Surrogate-model predictions

According to surrogate r2SCAN+rVV10, cubic LaZn(110) grown on orthorhombic Ca2Sn(001) (remark: this method failed a lab check: work of separation) has a work per unit area to separate the interface into two free surfaces of 1.2 J/m^2.

According to surrogate r2SCAN+rVV10, matlockite-type PbBrF(001) grown on cubic PbS(100) has a work per unit area to separate the interface into two free surfaces of 0.4 J/m^2.

At the surrogate r2SCAN+rVV10 level, SiC(110) (F-43m) grown on cubic GaN(100) shows a work per unit area to separate the interface into two free surfaces of 4.1 J/m^2.

According to surrogate r2SCAN+rVV10, orthorhombic Pd3Te2(021) grown on trigonal La2O3(0001) (remark: this method failed a lab check: work of separation) has a work per unit area to separate the interface into two free surfaces of 0.8 J/m^2.

At the surrogate r2SCAN+rVV10 level, C49 ZrSi2(010) grown on rhombohedral HgIn(10-14) shows a work per unit area to separate the interface into two free surfaces of 2 J/m^2.

At the surrogate r2SCAN+rVV10 level, orthorhombic Ru4Si3(010) grown on rhombohedral InF3(01-12) (remark: this method failed a lab check: work of separation) shows a work per unit area to separate the interface into two free surfaces of 1 J/m^2.

According to surrogate r2SCAN+rVV10, α-Ti2Se(010) grown on β-Co(110) has a work per unit area to separate the interface into two free surfaces of 4.1 J/m^2.

According to surrogate r2SCAN+rVV10, apatite Ca5P3O12F(11-20) grown on tetragonal Bi2O2Se(112) has a work per unit area to separate the interface into two free surfaces of 0.8 J/m^2.

According to surrogate r2SCAN+rVV10, CrB-type NiB(010) grown on TiO2(100) (P42/mnm) (remark: this method failed a lab check: work of separation) has a work per unit area to separate the interface into two free surfaces of 0.8 J/m^2.

According to surrogate r2SCAN+rVV10, P6/mmm AlB2(10-12) on P-1 In4Sn3O12(01-1) (remark: this method failed a lab check: work of separation) has a work per unit area to separate the interface into two free surfaces of 2.1 J/m^2.

According to surrogate r2SCAN+rVV10, hexagonal NbN(10-12) grown on orthorhombic Ni2Si(001) has a work per unit area to separate the interface into two free surfaces of 4.1 J/m^2.

According to surrogate r2SCAN+rVV10, hexagonal V2AlC(0001) grown on antifluorite K2S(111) (remark: this method failed a lab check: work of separation) has a work per unit area to separate the interface into two free surfaces of 0.5 J/m^2.